Estimated by a model fitted to DFT

{"formula": "bulk 2H-WS2", "case": "Si atom occupying a W site beside As substituting for W", "xc": "ML-HSE06", "Fermi-level-dependent binding energy at mid-gap [eV]": -0.28}
{"formula": "monoclinic HfO2", "case": "N_i interstitial beside sodium substituting for hafnium", "xc": "surrogate HSE06", "fixed-charge binding energy for Na_Hf(-3) + N_i(-1) → Na_Hf–N_i(-4) [eV]": -0.28}
{"formula": "wurtzite GaN", "case": "Sb on Ga's site next to interstitial Ni", "xc": "ML-predicted HSE06", "binding energy when E_F lies at the valence band's top [eV]": -2}
{"formula": "In0.5Ga0.5As, with In and Ga in alternate (001) planes (the real alloy is mostly random)", "case": "substitutional Sc on the In site adjacent to the Ga monovacancy", "xc": "ML-predicted HSE06", "pair binding energy at total charge -1 [eV]": 0.08}
{"formula": "α-Al2O3", "case": "one As atom in place of a host O atom directly beside the P-on-Al substitution", "xc": "ML-predicted HSE06", "pair binding energy at total charge +4 [eV]": -0.48}
{"formula": "cuprite (Cu2O)", "case": "Ti substituting for Cu in the first coordination shell of Lu substituting for Cu", "xc": "ML-estimated HSE06", "binding energy (positive if they attract) (Lu_Cu(0) + Ti_Cu(+1) → Lu_Cu–Ti_Cu(+1)) [eV]": 0.39}
{"formula": "bixbyite indium sesquioxide", "case": "pair made of a S-on-O substitution and an interstitial vanadium atom", "xc": "ML-predicted HSE06", "binding energy E_b for S_{O}[4+] + vanadium_{i}[3+] ⇌ (S_{O}–vanadium_{i})[7+] (positive means attraction) [eV]": -2.76}
{"formula": "zinc-blende GaAs", "sg": "F-43m", "case": "single Zn atom replacing Ga and interstitial Ni on neighbouring sites", "xc": "ML-predicted HSE06", "binding energy of the complex formed via Zn_Ga(-1) + Ni_i(+2) → Zn_Ga–Ni_i(+1) [eV]": 0.81}